Predictions of a model fitted to DFT:

At the ML-r²SCAN+U level, CdTiO3 (C2/m) (remark: without LO-TO splitting) shows a highest optical phonon frequency at Γ of 784 cm⁻¹.
At the ML-HSE06 level, NaAlW₂O₈ (C2/c) (remark: without LO-TO splitting) shows a highest optical phonon frequency at Γ of 1043 cm⁻¹.
According to ML-r2SCAN, CaCdHf₂O₆ (R3) (remark: without LO-TO splitting) has a highest optical phonon frequency at Γ of 686 cm⁻¹.
According to ML-r2SCAN, YTa(AsO4)2(SO4) (Cc) (remark: without LO-TO splitting) has a highest optical phonon frequency at Γ of 1186 cm⁻¹.
According to ML-r²SCAN+rVV10, MgZn₃S₄ (R-3m) (remark: without LO-TO splitting) has a highest optical phonon frequency at Γ of 363 cm⁻¹.
According to ML-r2SCAN, CaZr₁₅O₃₁ (P1) (remark: without LO-TO splitting) has a highest optical phonon frequency at Γ of 771 cm⁻¹.
At the ML-HSE06+D3 level, Sb₂Te₂Se (R-3m) (remark: without LO-TO splitting) shows a highest optical phonon frequency at Γ of 187 cm⁻¹.
At the ML-r²SCAN+rVV10 level, RhAuAl₂Te₄ (I-4) (remark: without LO-TO splitting) shows a highest optical phonon frequency at Γ of 336 cm⁻¹.
According to ML-r2SCAN, Ba₈In₈O₁₉ (Cm) (remark: without LO-TO splitting) has a highest optical phonon frequency at Γ of 654 cm⁻¹.
According to ML-r²SCAN+rVV10, CaSn₂S₃ (Immm) (remark: without LO-TO splitting) has a highest optical phonon frequency at Γ of 239 cm⁻¹.
According to ML-r2SCAN, barite-type CsClO₄ (remark: without LO-TO splitting) has a highest optical phonon frequency at Γ of 1183 cm⁻¹.
At the ML-r2SCAN level, Li₂Ca₂SbAs₃N₂ (C2) (remark: without LO-TO splitting) shows a highest optical phonon frequency at Γ of 952 cm⁻¹.